ML estimates:

Task: estimate the ML-r²SCAN result for Hf3Si2 on top of BP(110).
Answer: γ_int 1.29 J/m^2

Q: What does ML-r²SCAN give for Lu on top of Si(001), with interfacial Er?
A: The γ_int is -1.65 J/m^2.

Q: What does ML-r²SCAN give for TiGa3 on AlAs(110)?
A: The γ_int is 1.17 J/m^2.

Q: What does ML-r²SCAN give for ZrVSi on top of 3C-SiC(001)?
A: The γ_int is 1.98 J/m^2.

Task: estimate the ML-r²SCAN result for ZrB12 on top of Si(110).
Answer: γ_int 1.23 J/m^2

Q: What does ML-r²SCAN give for Sc3In on top of GaN(000-1)?
A: The γ_int is -2.69 J/m^2.

Task: estimate the ML-r²SCAN result for Pt7Cu on CdSe(0001).
Answer: γ_int 0.86 J/m^2

Q: What does ML-r²SCAN give for Ni4B3 on Ge(111)?
A: The γ_int is 0.92 J/m^2.

Task: estimate the ML-r²SCAN result for Ti3AlC2 on top of CdS(0001).
Answer: γ_int -2.24 J/m^2

Task: estimate the ML-r²SCAN result for TaPd2 on top of Si(111).
Answer: γ_int -0.21 J/m^2

Q: What does ML-r²SCAN give for AuAl2 on top of GaN(10-10)?
A: The γ_int is 0.78 J/m^2.

Q: What does ML-r²SCAN give for Ta on top of InAlP2(001)?
A: The γ_int is -0.18 J/m^2.

Q: What does ML-r²SCAN give for VSn2 on top of CdS(10-10)?
A: The γ_int is 0.53 J/m^2.

Task: estimate the ML-r²SCAN result for Mo3Si on top of In2AsP(110).
Answer: γ_int 1.45 J/m^2

Task: estimate the ML-r²SCAN result for Au2Bi on top of 3C-SiC(110).
Answer: γ_int 1.84 J/m^2

Task: estimate the ML-r²SCAN result for Ca on 4H-SiC(000-1).
Answer: γ_int 1.07 J/m^2

Q: What does ML-r²SCAN give for Ti3SiC2 on top of 4H-SiC(0001)?
A: The γ_int is 0.41 J/m^2.

Task: estimate the ML-r²SCAN result for ZrVSi on top of β-Ga2O3(001).
Answer: γ_int -1.50 J/m^2

Q: What does ML-r²SCAN give for Y5Si3 on AlGaAs2(110)?
A: The γ_int is -0.78 J/m^2.

Task: estimate the ML-r²SCAN result for Er3Si5 on top of Ga2AsP(110).
Answer: γ_int -0.07 J/m^2

Task: estimate the ML-r²SCAN result for Mo2B on top of H-terminated diamond(001).
Answer: γ_int 3.28 J/m^2

Q: What does ML-r²SCAN give for ScPd3 on top of SiGe(001)?
A: The γ_int is 0.11 J/m^2.

Q: What does ML-r²SCAN give for Nb3Ga2 on top of GaN(10-10)?
A: The γ_int is 1.78 J/m^2.

Task: estimate the ML-r²SCAN result for PtTe2 on top of 6H-SiC(000-1).
Answer: γ_int 0.98 J/m^2